{"compound": "MgW2N4H2", "space_group": "P-3m1, No. 164", "system": "(0001) face", "method": "ML-r²SCAN+rVV10", "ionisation energy [eV]": 2.36}
{"compound": "strontium molybdate (SrMoO4)", "space_group": "I4_1/amd, No. 141", "system": "(100) face", "method": "ML-r²SCAN", "ionisation energy [eV]": 7.65}
{"compound": "PtOsP8Cl24", "space_group": "R3m, No. 160", "system": "(11-20) face", "method": "ML-r²SCAN+rVV10", "ionisation energy [eV]": 6.19}
{"compound": "NaPtAsSeS", "space_group": "P2_1, No. 4", "system": "(001) face", "method": "ML-r²SCAN", "ionisation energy [eV]": 4.38}
{"compound": "barium scandium cobalt oxide (Ba2ScCoO5)", "space_group": "Pnma, No. 62", "system": "(101) face", "method": "ML-r²SCAN", "ionisation energy [eV]": 3.53}
{"compound": "iron aluminum telluride (FeAl2Te3)", "space_group": "C2/m, No. 12", "system": "(001) face", "method": "ML-r²SCAN+rVV10", "ionisation energy [eV]": 4.80}
{"compound": "ZnH2", "space_group": "Ibam", "system": "(001) surface", "method": "ML-r²SCAN", "ionisation energy [eV]": 6.39}
{"compound": "Ca3MgTi2O8", "space_group": "P21/c", "system": "(100) surface", "method": "ML-r²SCAN", "ionisation energy [eV]": 6.45}
{"compound": "sodium lanthanum selenide (NaLaSe2)", "space_group": "C2/m, No. 12", "system": "(001) face", "method": "ML-r²SCAN+rVV10", "ionisation energy [eV]": 4.41}
{"compound": "rubidium titanium selenide (Rb2TiSe3)", "space_group": "P2_1/c, No. 14", "system": "(10-2) face", "method": "ML-r²SCAN+rVV10", "ionisation energy [eV]": 4.21}
{"compound": "gallium scandium oxide (GaScO3)", "space_group": "C2/c, No. 15", "system": "(100) face", "method": "ML-r²SCAN", "ionisation energy [eV]": 7.36}
{"compound": "Ba3SrFe2O9", "space_group": "C2/c", "system": "(010) surface", "method": "ML-r²SCAN+rVV10", "ionisation energy [eV]": 3.74}